Estimates from a network trained on simulations.

We ran ML-r2SCAN+U on sodium calcium molybdenum fluoride (NaCa2MoF8) [Cmmm, No. 65] and found that its shear modulus of elasticity is 24.6 GPa.

We ran ML-DFT (PBEsol) on La3HfO [Pm-3m] and found that its shear modulus of elasticity is 34.8 GPa.

We ran ML-r2SCAN meta-GGA on CaLaPd2 intermetallic [R-3m, No. 166] and found that its shear modulus of elasticity is 21.6 GPa.

We ran ML-r2SCAN+U on thulium dititanate [Fd-3m, No. 227] and found that its shear modulus of elasticity is 115 GPa.